Machine-learning estimates, not calculations

Crystal; Functional; Remark; Work of separation [J/m²]
R3̄m Ba₃As₂O₈(011̄2)/F4̄3m YNiBi(110); ML-estimated r2SCAN+rVV10; -; 0.78
Fm3̄m Li₃Sb(110)/Pnnm In₄Te₃(010); ML-estimated r2SCAN+rVV10; -; 0.56
I-42m V3S(101) on I4/mcm Hf2Ge(112); ML-estimated r2SCAN+rVV10; -; 3.23
P6/mmm LaCu₂(101̄1)/P6₃/mmc Os(101̄0); ML-estimated r2SCAN+rVV10; -; 3.79
Pm3̄m NbIr₃(100)/I4/mmm KAgO(110); ML-estimated r2SCAN+rVV10; this method failed a lab check: work of separation; 1.16
W-terminated WC(0001)–Ir(111) interface; ML-estimated r2SCAN+rVV10; this method has passed no lab check, and failed one on pairs that react; 6.11
Pnma SrHfO₃(010)/P3̄m1 CaMg₂Bi₂(0001); ML-estimated r2SCAN+rVV10; -; 1.23
Fm3̄m CaSe(100)/F4̄3m ZnTe(110); ML-estimated r2SCAN+rVV10; -; 0.42
P4/nmm ZrS(001)/P6₃/m Nb₃Te₄(101̄0); ML-estimated r2SCAN+rVV10; -; 1.15
R3̄m PtCoO₂(0001)/R3̄m B(101̄1); ML-estimated r2SCAN+rVV10; this method failed a lab check: work of separation; 5.58
F4̄3m BeTe(111)B/Fd3̄m Si(111); ML-estimated r2SCAN+rVV10; -; 0.9
I4/mmm Y₂BiO₂(103)/Pm3̄m LaCd(100); ML-estimated r2SCAN+rVV10; -; 1.62
Pm3̄m TbHg(110)/P2/c LuTaO₄(010); ML-estimated r2SCAN+rVV10; this method failed a lab check: work of separation; 1.17
C2/m Ni₃Sn₄(001)/Pm3̄n Mo₃Ga(111); ML-estimated r2SCAN+rVV10; -; 3.34
Pm3̄m VRh₃(100)/Pm3̄m ScAl₃(100); ML-estimated r2SCAN+rVV10; -; 4.95
Im3̄m Mo(110)/Fm3̄m BaF₂(111); ML-estimated r2SCAN+rVV10; this method failed a lab check: work of separation; 0.67
P6/mmm AlB₂(0001)/P2₁2₁2 Pd₇Se₄(110); ML-estimated r2SCAN+rVV10; -; 3.26
LaGaO₃(100)–TiAl(101) interface; ML-estimated r2SCAN+rVV10; this method failed a lab check: a work of adhesion's change between two substrates; 2.43
Pnma Ru2Si(001) on R-3m Ba2NF(10-14); ML-estimated r2SCAN+rVV10; this method failed a lab check: work of separation; 2.2
Pm-3m Ba3SnO(100) on R-3m Sb(0001); ML-estimated r2SCAN+rVV10; -; 1.13
I-42m Cu2ZnGeS4(001) on R3m MoS2(0001); ML-estimated r2SCAN+rVV10; -; 0.37
Pnma BaCl₂(001)/F4̄3m GaAs(111)A; ML-estimated r2SCAN+rVV10; -; 0.45
C2221 BaNb2O6(010) on R-3c NaNO3(10-14); ML-estimated r2SCAN+rVV10; -; 0.47
R3̄m NaLuS₂(0001)/Cmcm Ta₃N₅(001); ML-estimated r2SCAN+rVV10; -; 1.05
Fm3̄m Li₃Sb(100)/C2/m Zn₂V₂O₇(110); ML-estimated r2SCAN+rVV10; -; 1.29
Nb₂O₅(111)–CuAu(101) interface; ML-estimated r2SCAN+rVV10; this method failed a lab check: a work of adhesion's change between two substrates; 0.7
R3̄ Mo₃Te₄(112̄0)/R3m InSe(0001); ML-estimated r2SCAN+rVV10; this method failed a lab check: work of separation; 0.19
Fm3̄m LaS(100)/Cmcm ScGe(001); ML-estimated r2SCAN+rVV10; -; 1.1
I4/mmm MoSi₂(101)/I4/mmm TiH₂(112); ML-estimated r2SCAN+rVV10; -; 2.39
P4/nmm PrOBr(001)/P4₂/mnm NiF₂(100); ML-estimated r2SCAN+rVV10; -; 0.27
Ti-terminated Ti₂SnC(0001)–Pb(001) interface; ML-estimated r2SCAN+rVV10; this method has passed no lab check, and failed one on pairs that react; 2.52
P6̄m2 TaN(101̄0)/C2/m As₂Te₃(100); ML-estimated r2SCAN+rVV10; this method failed a lab check: work of separation; 0.32